RaDy2O4 [Pnma] by ML-r²SCAN0 (remark: without LO-TO splitting) → highest-frequency Γ mode without LO–TO splitting 593 cm^-1
Ba2MnMoO6 [No. 225], (Mn_Mo + Mo_Mn) defect complex, charge: 0 by ML-r²SCAN+U → close anti-site pair energy 2.33 eV
Cs6CdTl6Sn6 [R-3], (11-20) surface by ML-DFT (r2SCAN) → valence band maximum below the vacuum level 2.69 eV
amorphous Si17In11Sb72 by ML-DFT (r2SCAN) (remark: a learned potential made the glass) → static relative permittivity 29.5
B6GaO18ScSr6 [No. 148], (11-20) surface plane, from the bulk band edges by ML-DFT (r2SCAN) → valence band maximum below the vacuum level 4.24 eV
Al2Ni2Zn [No. 139], (001) surface plane by ML-RPBE → H adsorption energy (RPBE) -0.04 eV
Pt4GaH [P4/mmm] by ML-DFT (r2SCAN) → estimated bandgap energy 0.00 eV
Ag4Ge6K2O21Sn6 [No. 186], neutral O vacancy (VO), O-rich by ML-DFT (r2SCAN) → E_f 2.85 eV
amorphous Zr0.6Sc0.4O1.31N0.33/monolayer WSe2 by ML-r²SCAN with hybrid band edges (remark: a learned potential made the glass; this method failed a lab check) → electron tunneling barrier 1.31 eV
CuMgO2 [No. 156], (11-20) surface plane, from the bulk band edges by ML-hybrid DFT (HSE06) → valence band maximum below the vacuum level 5.75 eV
ordered Zn0.5Cd0.5S [No. 31], S-on-Zn antisite defect (SZn), in the growth that favours it most by ML-r²SCAN+rVV10 with HSE06 band edges (remark: further charges may be stable) → defect formation energy with EF halfway between the VBM and CBM 1.94 eV
Ti3N4 [Pnma], Ta on Ti's site by ML-r²SCAN with HSE06 band edges (remark: further charges may be stable) → ε(+/0) − Ev 1.76 eV
Si1−xGex (x = 0.875)/Si1−xGex (x = 0.59375) heterojunction (substrate: Ge(110)) by ML-HSE06 + SOC (remark: this method failed a lab check) → band offset CBM(Si0.40625Ge0.59375) − CBM(Si0.125Ge0.875) -0.08 eV
Hf2InSn2Te [Cmcm], (010) surface by ML-r²SCAN+rVV10 → workfunction 4.33 eV
Cu2Mg4O14Sr9 [No. 12] by ML-DFT (r2SCAN) → electron effective mass 0.90 mₑ
Ga2InSe4 [No. 164], (10-11) surface plane, from the bulk band edges by ML-hybrid DFT (HSE06) → valence band maximum below the vacuum level 5.59 eV